Neural-network predictions for known or invented materials (not calculations).

We ran ML-DFT (r2SCAN) on La4Y7Bi3Te3Se6 (R-3m) and found that its bulk modulus is 64 GPa.